Estimates, from a fitted model

For each compound: ML-estimated bandgap [eV]; ML-estimated elastic modulus [GPa]; ML-estimated room-temperature thermal conductivity [W/(cm K)]; ML-estimated formation enthalpy [eV per atom]
Nd3W0.6Mo0.4Br3S6 is 1.90 56 0.0083 -1.74
SrH8Cl2O4 is 6.80 31.9 0.0143 -1.41
RbLu2IrO6 is 0.62 137 0.0256 -2.54
SrSb0.06Br0.94F (space group P4/nmm) is 5.75 54 0.0123 -3.35
Sr3.6Ba0.4SbAsO is 1.33 70 0.0099 -1.75
Ag2In2GeTe6 is 0.86 36.8 0.0064 -0.26
Sr0.94Ca0.06BrI is 5.38 28.8 0.0063 -2.22
NaMg0.1Te1.9O6 is 2.55 124 0.0421 -1.33
Tb2Bi3O7I is 2.29 93 0.0123 -2.22
Rb7Br3O2 is 2.46 21.9 0.0089 -1.59
Ba6SiSe5 is 1.67 50 0.0098 -1.93
Bi2SeI1.99Br0.01O11 is 3.66 57 0.0092 -0.80
NaInSn2Se5 is 1.47 37.5 0.0075 -0.63
Sm0.15Dy0.85FeO3 is 2.03 219 0.0382 -2.86
Mo0.26W0.74S1.22Se0.78 is 1.87 95 0.364 -0.83
Ba3Mn6Ge8O25 is 3.25 99 0.0216 -2.26
CuWS4 is 1.42 45.7 0.0474 -0.46
Li0.01Cu0.99O is 1.49 92 0.071 -0.80
Hg4In5RbSe12 is 1.49 34.7 0.0061 -0.56
Er(GaS2)3 is 2.82 68 0.0129 -1.29
Gd2CoRuO6 is 0.74 152 0.0301 -2.55
Sc2Mn0.92Zn0.08Se4 is 1.86 60 0.0279 -1.60
KCoP2O7 is 2.89 86 0.0299 -2.31
Mo0.26W0.74S1.5Se0.5 is 1.91 99 0.381 -0.86